In place of calculations or measurements, all entries below give a machine-learned model's estimate of what the named method would yield. Some random noise has been added.

Q: What is the estimated HSE binding energy of the complex (positive means attraction) for neutral defects for Mg on Ge's site next to interstitial O in diamond-cubic Ge (Fd-3m)? A: 1.1 eV.
For a system consisting of Al on Si's site next to Mo on Si's site in diamond cubic Si (Fd-3m), the estimated HSE binding energy Eb (neutral pair from neutral constituents, positive if bound) is -0.1 eV.
We report the estimated HSE binding energy of the complex (neutral defects, energy released on pairing) for the N–Sc complex (N$_{Si}$–Sc$_{Si}$) in zinc-blende Si$_{0.5}$Ge$_{0.5}$ (atomically ordered alloy) as about 1.3 eV.
In the case of the cobalt–oxygen complex (Co(Si)–O(Si)) in Si, the association energy (positive means attraction) for neutral defects from estimated HSE is 1.79 eV.
Result for a copper atom occupying a silicon lattice site neighboring a sodium atom occupying a silicon lattice site in zinc-blende Si₀.₅Ge₀.₅ (F4̄3m, an ordered alloy), estimated HSE level, E_bind for neutral pair from neutral constituents (positive = bound): about 1.10 eV.
In the case of a Pt–Hf defect pair (Pt_Ge–Hf_Ge) in diamond-cubic germanium (#227), the binding energy (positive if they attract) (between neutral defects) from estimated HSE is 1.3 eV.
